Surrogate-model predictions

Task: estimate the ML-estimated r2SCAN+rVV10 result for Pm-3m MgPd(110) on Fm-3m RbI(110) (remark: this method failed a lab check: work of separation).
Answer: work of separation 0.39 J/m²

Q: What does ML-estimated r2SCAN+rVV10 give for Cmcm CaTi2O4(021) on Fm-3m TaN(100)?
A: The work of separation is 2.88 J/m².

Q: What does ML-estimated r2SCAN+rVV10 give for a Fd-3m MgAl2O4(110)/P-4m2 CdZnTe2(100) [zincblende (110)] stack?
A: The work of separation is 0.47 J/m².

Q: What does ML-estimated r2SCAN+rVV10 give for a C2/m Ta2Te3(20-1)/I-42d CuAlTe2(110) stack (remark: this method failed a lab check: work of separation)?
A: The work of separation is 0.2 J/m².

Q: What does ML-estimated r2SCAN+rVV10 give for a P2_1/m HfS3(001)/I-42d SiO2(001) stack?
A: The work of separation is 0.3 J/m².

Task: estimate the ML-estimated r2SCAN+rVV10 result for the Ce(111)–FeB-type ZrSi(210) interface (remark: this method has passed no lab check, and failed one on pairs that react).
Answer: work of separation 2.66 J/m²

Task: estimate the ML-estimated r2SCAN+rVV10 result for a P-6m2 MoP(10-10)/Im-3m Na(110) stack.
Answer: work of separation 1.71 J/m²

Task: estimate the ML-estimated r2SCAN+rVV10 result for a Fm-3m Cs2TeBr6(100)/I4_1/amd In2S3(001) stack.
Answer: work of separation 0.26 J/m²